Output of a DFT surrogate for materials that may not exist (not first-principles results):

| crystal | space group | case | theory | remark | transition level above valence band (+1/0) [eV] |
|---|---|---|---|---|---|
| triclinic K3CaAl6In2Ge3As5 | No. 2 | K vacancy | ML-HSE06 | further charges may be stable | 0.01 |
| MgAl2S4 | Pnma | Fe on Mg's site | ML-r2SCAN with HSE06 band edges | further charges may be stable | 1.28 |
| monoclinic P2Te2O9 | No. 9 | Br dopant on a Te site | ML-HSE06 | further charges may be stable | 1.97 |
| tetragonal NaYS4 | No. 125 | F dopant on a S site | ML-r2SCAN with HSE06 band edges | further charges may be stable | 0.22 |
| monoclinic bismuth titanate | - | Al dopant on a Ti site | ML-r2SCAN with HSE06 band edges | further charges may be stable | 0.48 |
| orthorhombic pentalithium gallate | No. 61 | O interstitial | ML-r2SCAN with HSE06 band edges | further charges may be stable | 0.88 |
| triclinic BaY2Si2O7F2 | No. 2 | vanadium dopant on an Y site | ML-DD-RSH-CAM | further charges may be stable | 2.56 |
| clinopyroxene CaMgGe2O6 | - | Ho dopant on a Ca site | ML-HSE06 | further charges may be stable; 4f levels left out | 4.90 |